Crystal & Symmetry & Method & Elastic constant (C13) [GPa] \\
\hline
Y$_{3}$GeTe$_{2}$ & Immm, #71 & ML-r²SCAN+rVV10 & 41 \\
V$_{3}$SnAs$_{2}$ & Cmcm, #63 & ML-r2SCAN & 56 \\